A fitted model's guesses (not simulated directly).

[ML-r²SCAN+rVV10] lanthanum iron iodide La2Fe2I in #194: real part of the relative permittivity at 633 nm = 7.1
[ML-DFT (r2SCAN)] Ca-Fe-Ga-Sn compound Ca3FeGa3Sn2 in #189: real part of the relative permittivity at 633 nm = -0.3
[ML-DFT (r2SCAN)] Pu-Al-Pd-Ru compound PuAl7Pd6Ru4 in #139: real part of the relative permittivity at 633 nm = -1.5
[ML-DFT (r2SCAN)] Zr2IrAl3 in P63/mmc: real part of the relative permittivity at 633 nm = 2.2
[ML-DFT (r2SCAN)] Hf-V-Nb compound HfV2Nb2 in #166: real part of the relative permittivity at 633 nm = -1.3
[ML-DFT (r2SCAN)] LiIr2Si in Fm-3m: real part of the relative permittivity at 633 nm = 3.4
[ML-DFT (r2SCAN)] TmMg3Zn4 in P4/mmm: real part of the relative permittivity at 633 nm = -15.7
[ML-DFT (r2SCAN)] GdIrMn9Pd2Zn7 in #15: real part of the relative permittivity at 633 nm = -2.3
[ML-DFT (r2SCAN)] Ta-Al-Ga-Mo compound Ta4Al3Ga3Mo2 in #99: real part of the relative permittivity at 633 nm = 10.5
[ML-DFT (r2SCAN)] Sc2AgC in R-3m: real part of the relative permittivity at 633 nm = 6.0
[ML-DFT (r2SCAN)] scandium magnesium boride Sc3Mg7B2 in #194: real part of the relative permittivity at 633 nm = -11.7
[ML-DFT (r2SCAN)] lanthanum rhenium aluminum nitride LaReAlN in #129: real part of the relative permittivity at 633 nm = -0.9
[ML-DFT (r2SCAN)] Mo-Ga-Al compound MoGaAl in #141: real part of the relative permittivity at 633 nm = 15.9
[ML-r²SCAN+rVV10] In-Al-Bi compound In4AlBi3 in #12: real part of the relative permittivity at 633 nm = -27.7
[ML-DFT (r2SCAN)] Ca-Ir-Ga compound Ca4Ir7Ga6 in #229: real part of the relative permittivity at 633 nm = 0.0
[ML-DFT (r2SCAN)] Ho-V compound HoV2 in #191: real part of the relative permittivity at 633 nm = 2.7
[ML-DFT (r2SCAN)] GePd2SnSr2Zn4 in #44: real part of the relative permittivity at 633 nm = -5.2
[ML-DFT (r2SCAN)] Ti-Ta-Pd compound Ti2TaPd3 in #62: real part of the relative permittivity at 633 nm = -5.5
[ML-DFT (r2SCAN)] GaPd5 in C2/m: real part of the relative permittivity at 633 nm = -10.6
[ML-DFT (r2SCAN)] La-Ni-Zn compound La2NiZn3 in #25: real part of the relative permittivity at 633 nm = -9.3
[ML-DFT (r2SCAN)] indium copper silicide InCu5Si2 in #187: real part of the relative permittivity at 633 nm = -12.7
[ML-r²SCAN+rVV10] Ni-Pt-Hf compound NiPtHf4 in #10: real part of the relative permittivity at 633 nm = -1.3
[ML-DFT (r2SCAN)] LaZnIn4 in Cmcm: real part of the relative permittivity at 633 nm = -15.6
[ML-DFT (r2SCAN)] Mg-Ir-Al compound MgIr3Al7 in #167: real part of the relative permittivity at 633 nm = 3.0
[ML-DFT (r2SCAN)] Ti-Zn-Ir compound Ti3ZnIr4 in #123: real part of the relative permittivity at 633 nm = 15.5
[ML-DFT (r2SCAN)] Al6Fe3Pt2Rh7V in #107: real part of the relative permittivity at 633 nm = 2.5
[ML-DFT (r2SCAN)] Y-Pt-Zn-Sn compound Y2Pt4ZnSn3 in #189: real part of the relative permittivity at 633 nm = -3.0
[ML-DFT (r2SCAN)] Pd6Au2Sb in C2/m: real part of the relative permittivity at 633 nm = -9.2
[ML-DFT (r2SCAN)] Sc-V compound ScV in #74: real part of the relative permittivity at 633 nm = 3.3
[ML-DFT (r2SCAN)] AlBiFeI2Y in #189: real part of the relative permittivity at 633 nm = 10.7
[ML-DFT (r2SCAN)] Hf3Pd5SbY11 in #3: real part of the relative permittivity at 633 nm = -1.4
[ML-DFT (r2SCAN)] hafnium magnesium niobium carbide Hf2MgNbC in #141: real part of the relative permittivity at 633 nm = 2.9